Properties predicted by machine learning.

Calculations on amorphous Te66W19Pb15 oxide with ML-r2SCAN with HSE06's shift (remark: a learned potential made the glass; this method failed a lab check) yield an estimated Tauc-plot optical bandgap of 3.60 eV. Calculations on substitutional S on the Sn site in SnO2 in Pbcn with ML-r2SCAN with HSE06 band edges (remark: further charges may be stable) yield a charge-state transition level (+/0) referenced to the VBM of 1.86 eV. With ML-r2SCAN, we obtain for melt-quenched amorphous Si0.47Al0.43La0.1O1.735 (remark: a learned potential made the glass) a formation energy of -3.08 eV atom⁻¹. Calculations on CrI12Si3 in Cmmm with ML-r2SCAN yield an unscreened plasma frequency of 0.96 eV.